LuZn2Si2F15 [R3c, no. 161] by ML-PBE0 => estimated band gap 9.18 eV
SrAuAs [P4/nmm] by ML-HSE => estimated band gap 0.00 eV
MnFrVF6 [C2, no. 5] by ML-HSE => estimated band gap 3.56 eV
Ca3CoMnO6 [R-3c, no. 167] by ML-HSE => estimated band gap 3.58 eV
Lu2HfSnS6 [Fdd2, no. 43] by ML-HSE => estimated band gap 1.64 eV
Be2Si4C5 [P42/nmc, no. 137] by ML-HSE => estimated band gap 1.76 eV
Na3AgPd2Te4 [Pmn21, no. 31] by ML-HSE => estimated band gap 0.74 eV
C13H16N2O5 [P-1] by ML-HSE => estimated band gap 3.56 eV
Zn3InO3NHF [Cmce, no. 64] by ML-HSE => estimated band gap 2.73 eV
La4MgMn3O12 [P-1] by ML-HSE => estimated band gap 0.31 eV
GeSi8C9 [P3m1, no. 156] by ML-HSE06+D3 => estimated band gap 2.74 eV
Mg2Hg3TeS4 [I-4m2, no. 119] by ML-DD-r2SCANH with spin-orbit coupling => estimated band gap 0.94 eV
Ca2La3C4 [C2/m, no. 12] by ML-HSE => estimated band gap 0.00 eV
NaUSiO5 [P-1, no. 2] by ML-HSE => estimated band gap 3.82 eV
Si21H14ClFO2 [P-1, no. 2] by ML-HSE => estimated band gap 2.28 eV
Si6O5(PO4)5 [P1] by ML-HSE => estimated band gap 2.39 eV